compound & space group & case & functional & result \\
\hline
Fr2Sb2At4Os & Pnnm, No. 58 & - & ML-r2SCAN meta-GGA & total (electronic + ionic) dielectric constant 13 \\
Lu4Ca3O9 & R3, No. 146 & at 300 kelvin & ML-r2SCAN meta-GGA & isotopically pure lattice thermal conductivity 3 W m⁻¹ K⁻¹ \\